Properties predicted by machine learning for real and hypothetical materials (not simulated directly).

crystal, method, estimated band gap Eg of the first layer [eV]
"Ge0.75Si0.25/Ge0.96875Si0.03125 heterojunction, pseudomorphic on Ge(001)", ML-HSE06+SOC, 0.79
In0.3125Ga0.6875As/AlAs on InP(001), ML-HSE06+SOC, 0.60
"Cd0.5Mg0.5S0.6875Te0.3125/CdSe0.75S0.25 heterojunction, pseudomorphic on Zn0.5Cd0.5Se(001)", ML-HSE06+SOC, 1.96
"Al0.25In0.75As/AlSb0.75As0.25 heterojunction, pseudomorphic on GaSb(001)", ML-HSE06+SOC, 0.61
"GaSb0.75As0.25/In0.8125Al0.1875As0.625P0.375 heterojunction, pseudomorphic on In0.6875Ga0.3125As(001)", ML-HSE06+SOC, 0.60
"In0.6875Al0.25Ga0.0625As0.5625P0.4375/Ga0.8125Al0.1875Sb heterojunction, pseudomorphic on AlSb(001)", ML-HSE06+SOC, 0.64
"MgS0.4375Se0.5Te0.0625/Cd0.1875Zn0.8125Se heterojunction, pseudomorphic on Zn0.0625Cd0.9375S(001)", ML-HSE06+SOC, 3.39
Hg0.25Mg0.75Se0.75Te0.25/AlAs on GaSb(110), ML-HSE06+SOC, 1.83
"GaSb/Al0.5In0.5As heterojunction, pseudomorphic on InAs(001)", ML-HSE06+SOC, 0.61
"AlSb0.875As0.125/In0.625Al0.375As0.75Sb0.25 heterojunction, pseudomorphic on GaSb(110)", ML-HSE06+SOC, 1.51
Si0.09375Ge0.90625/MgS on In0.5Al0.5As0.3125P0.6875(110), ML-HSE06+SOC, 0.491
"In0.5625Al0.1875Ga0.25As/Hg0.0625Zn0.1875Cd0.75S heterojunction, pseudomorphic on InP(001)", ML-HSE06+SOC, 0.90
"Al0.0625Ga0.9375As0.5Sb0.5/Al0.75In0.25As heterojunction, pseudomorphic on In0.25Al0.75As(001)", ML-HSE06+SOC, 0.90
ZnSe0.6875Te0.3125/Ge0.96875Sn0.03125 on Zn0.75Cd0.25Se(001), ML-HSE06+SOC, 1.86
Al0.6875Ga0.3125N/ZnO on AlN(0001), ML-HSE06+SOC, 4.69
"Ga0.5625In0.4375As/Ge heterojunction, pseudomorphic on In0.375Al0.625P(001)", ML-HSE06+SOC, 0.79
In0.625Al0.0625Ga0.3125As/In0.3125Ga0.6875As on GaAs(001), ML-HSE06+SOC, 0.69
"In0.3125Al0.6875As0.125Sb0.875/MgSe0.625S0.375 heterojunction, pseudomorphic on InP(001)", ML-HSE06+SOC, 1.00
"Ge0.96875Si0.03125/Ga0.75In0.25As heterojunction, pseudomorphic on ZnSe(110)", ML-HSE06+SOC, 0.70
In0.1875Ga0.8125As0.125Sb0.875/In0.3125Ga0.6875As on In0.25Al0.75As(001), ML-HSE06+SOC, 0.437
"ZnTe/InP heterojunction, pseudomorphic on InP(001)", ML-HSE06+SOC, 1.95
"Ga0.3125In0.6875P/In0.125Al0.6875Ga0.1875P heterojunction, pseudomorphic on GaAs(001)", ML-HSE06+SOC, 1.66
"In0.0625Al0.875Ga0.0625N/GaN heterojunction, pseudomorphic on AlN(0001)", ML-HSE06+SOC, 4.81
"GaSb/Al0.5In0.5As heterojunction, pseudomorphic on InP(001)", ML-HSE06+SOC, 0.65